Values estimated by a neural network for possibly hypothetical materials (not calculations)

We ran ML-DFT (r2SCAN) on orthorhombic MgSn (Cmcm, no. 63) and found that its luminous transmittance T_lum for a 10 nm thin film is 13 %.
When cubic Ni₃GaB (Pm3̄m, no. 221) is calculated with ML-DFT (r2SCAN), the luminous transmittance T_lum for a 10 nm thin film is 37 %.
When Mg6RhPu2 (P-62m) is calculated with ML-DFT (r2SCAN), the luminous transmittance T_lum for a 10 nm thin film is 26 %.
When Zr2RuAu (P4/mmm) is calculated with ML-DFT (r2SCAN), the luminous transmittance T_lum for a 10 nm thin film is 30 %.
We ran ML-DFT (r2SCAN) on monoclinic Ba₆PtIn₂ (P2₁/c, no. 14) and found that its luminous transmittance T_lum for a 10 nm thin film is 44 %.
We ran ML-DFT (r2SCAN) on tetragonal MgPt₂Ge₂ (I4/mmm, no. 139) and found that its luminous transmittance T_lum for a 10 nm thin film is 30 %.
We ran ML-DFT (r2SCAN) on Zr2Al2Zn3Ga2Pd3 (Amm2) and found that its luminous transmittance T_lum for a 10 nm thin film is 22 %.
When orthorhombic La₈Ga₃₇Co₉Ni₂ (Ibam, no. 72) is calculated with ML-DFT (r2SCAN), the luminous transmittance T_lum for a 10 nm thin film is 17 %.
When SrSc2In9 (P4/mmm) is calculated with ML-DFT (r2SCAN), the luminous transmittance T_lum for a 10 nm thin film is 20 %.
When Ta37Cr12Ni5 (Fmm2) is calculated with ML-DFT (r2SCAN), the luminous transmittance T_lum for a 10 nm thin film is 17 %.
When tetragonal Sr₂CoPt₃Sn₄ (P4̄m2, no. 115) is calculated with ML-DFT (r2SCAN), the luminous transmittance T_lum for a 10 nm thin film is 33 %.
When trigonal Nb₅FeSi₂SbP₃ (P3̄m1, no. 164) is calculated with ML-DFT (r2SCAN), the luminous transmittance T_lum for a 10 nm thin film is 23 %.
When YAl5B48AsC2 (Fm-3m) is calculated with ML-DFT (r2SCAN), the luminous transmittance T_lum for a 10 nm thin film is 72 %.
We ran ML-DFT (r2SCAN) on orthorhombic Hf₂NbZn (Cmcm, no. 63) and found that its luminous transmittance T_lum for a 10 nm thin film is 25 %.
When tetragonal AgPd₂Au₆ (P4₂/mnm, no. 136) is calculated with ML-DFT (r2SCAN), the luminous transmittance T_lum for a 10 nm thin film is 34 %.
When orthorhombic ZnAgAl₂ (Cmcm, no. 63) is calculated with ML-DFT (r2SCAN), the luminous transmittance T_lum for a 10 nm thin film is 11 %.
When trigonal AlZnGa₄ (P3̄m1, no. 164) is calculated with ML-DFT (r2SCAN), the luminous transmittance T_lum for a 10 nm thin film is 9 %.
We ran ML-DFT (r2SCAN) on monoclinic Sr₃Co₂Cu₄ (C2/m, no. 12) and found that its luminous transmittance T_lum for a 10 nm thin film is 31 %.
We ran ML-DFT (r2SCAN) on trigonal Ce₂Co₃Ni₂Bi₁₂B₈ (P3₁21, no. 152) and found that its luminous transmittance T_lum for a 10 nm thin film is 20 %.
When orthorhombic LaMgSn₃ (Pmn2₁, no. 31) is calculated with ML-DFT (r2SCAN), the luminous transmittance T_lum for a 10 nm thin film is 20 %.
When orthorhombic Eu₃ScP₃ (Pnma, no. 62) is calculated with ML-r²SCAN+rVV10, the luminous transmittance T_lum for a 10 nm thin film is 56 %.
When tetragonal Sc₂IrNiGa₁₀ (P4/mmm, no. 123) is calculated with ML-DFT (r2SCAN), the luminous transmittance T_lum for a 10 nm thin film is 17 %.
When rhombohedral NaHf₄Mn₆Fe (R3̄m, no. 166) is calculated with ML-DFT (r2SCAN), the luminous transmittance T_lum for a 10 nm thin film is 23 %.
When orthorhombic Ni₁₁F₃ (Amm2, no. 38) is calculated with ML-DFT (r2SCAN), the luminous transmittance T_lum for a 10 nm thin film is 27 %.